Surrogate-model predictions

Q: What does ML-predicted r2SCAN+rVV10 give for a Ti₈C₅(0001)/SnTe(100) stack (remark: this method failed a lab check: work of separation)?
A: The interface separation energy is 2.97 J/m^2.

Q: What does ML-predicted r2SCAN+rVV10 give for P63/mmc Ti3Al(0001) on P21/c MoO2(100)?
A: The interface separation energy is 3.88 J/m^2.

Q: What does ML-predicted r2SCAN+rVV10 give for a TiRe(110)/Na₃As(0001) stack (remark: this method failed a lab check: work of separation)?
A: The interface separation energy is 1.3 J/m^2.

Q: What does ML-predicted r2SCAN+rVV10 give for I41/a BaWO4(101) on I-42d CuBS2(101)?
A: The interface separation energy is 0.59 J/m^2.